Learned estimates of DFT results (not calculations).

With ML-r²SCAN+U, we obtain for triclinic Na4WO5 (space group P-1, no. 2) a formation energy of -2.2 eV per atom.

Calculations on tetragonal LaRh2ZnGe (space group I4mm, no. 107) with ML-r2SCAN yield a formation energy of -0.8 eV per atom.